Learned estimates of DFT results for real and hypothetical materials (not first-principles results)

Ba2InSb2F [P-4m2, #115] by ML-HSE06 → estimated electronic band gap 0.90 eV
Ba2SnPtS6 [Cmcm] by ML-HSE06 → estimated electronic band gap 1.37 eV
RbNaCoMnSe3 [P2_12_12_1, #19] by ML-DD-r2SCANH with spin-orbit coupling → estimated electronic band gap 2.63 eV
Na2UV5BiO15 [Fm-3m, #225] by ML-HSE06 → estimated electronic band gap 1.76 eV
Cs3VO3S [P2_1, #4] by ML-HSE06 → estimated electronic band gap 4.35 eV
KBNH5 [P2_1/c, #14] by ML-HSE06+D3 → estimated electronic band gap 5.62 eV
La4BiSe3 [Pmmm, #47] by ML-HSE06 → estimated electronic band gap 0.00 eV
Hg4Cd8Zn3BeTe16 [I-4, #82] by ML-HSEsol → estimated electronic band gap 1.33 eV
RbTaO3 [P4_2/mnm, #136] by ML-HSE06 → estimated electronic band gap 3.69 eV
ordered Ba0.5Sr0.5Zr3W3O12 [Cm, #8] by ML-HSE06 → estimated electronic band gap 1.79 eV
SrScAl4CuTe6Se3 [I-4] by ML-DD-r2SCANH with spin-orbit coupling → estimated electronic band gap 2.77 eV
CaNbO3 [P6_3/mmc, #194] by ML-HSE06 → estimated electronic band gap 0.12 eV